Source of all values: a machine-learned model estimating the named method's output, not calculations or measurements. Some random noise has been added.

Our ML-HSE06 estimate of the binding energy of the complex (neutral defects, energy cost of separating the pair) for the C_{In}–Si_{P} center in indium(III) phosphide is 1.90 eV.
The segregation energy per atom (most stable interface position minus a position inside the semiconductor) for a substitutional phosphorus atom at the junction of Hf5Ge3 and Si (111) (remark: an idealized interface), according to ML-r2SCAN, is -0.9 eV.
For reference, the ML-HSE06 complex binding energy (neutral pair from neutral constituents, isolated defects minus complex) for a defect pair of carbon-site arsenic and silicon-site ruthenium (AsC–RuSi) in zincblende carborundum is 2.47 eV.
For the dopant segregation energy (positive if the dopant prefers the semiconductor interior to every interface site) for indium on the Si sublattice at the interface of Si (110) with an overlayer of Al (remark: an idealized interface), the ML-r2SCAN value is -1.01 eV.
The ML-r2SCAN value of the bulk-to-interface transfer energy (dopant energy at the best interface site minus that in the semiconductor) for the Li/Ge (111) heterointerface hosting an extra chromium atom between lattice sites (remark: an idealized interface) is -1.3 eV.
The ML-HSE06 value of the total association energy (energy released when the vacancy and all dopants come together, all species neutral) for a monovacancy with one Bi and three B substituted in its first shell in silicon is 4.2 eV.
The ML-HSE06 prediction for the trapping energy (energy released when the neutral cluster binds one more neutral interstitial) of a single C2V defect in germanium after capturing the Zn_i defect is 5.2 eV.
Here the association energy (positive if bound) for neutral defects for a Se–C defect pair (Se(Si)–C(Ge)) in zinc blende Si0.5Ge0.5 (ordered alloy) is given by ML-HSE06 as 0.9 eV.
Density functional theory with ML-r2SCAN puts the energy of segregation (dopant at the optimal interface site minus dopant in the semiconductor) for interstitial zinc at the Si (111) face beneath a layer of Sc5Si3 (remark: an idealized interface) at -1.91 eV.
At the ML-r2SCAN level, the relaxed separation energy per unit area for Hf-terminated SrHfO3 (010) (orthorhombic perovskite structure) coated with Ni (111), with an amount of carbon equivalent to 2/3 ML at the boundary (remark: not checked against measurements) is 0.56 J m⁻².
Within ML-HSE06, the pair binding energy (energy cost of separating the pair) for neutral pair from neutral constituents for Bi on O's site next to Li on Cu's site in Cu2O (Pn-3m) comes to 0.0 eV.
In the ML-HSE06 description of C_Ge-Cl_i in α-Ge, the Eb (positive = bound) for neutral pair from neutral constituents is 0.5 eV.
We consider one tantalum atom in an interstitial position at an interface site in the V3Ge/SiGe (001) stack (remark: an idealized interface), for which the ML-r2SCAN best-site segregation energy is -2.8 eV.
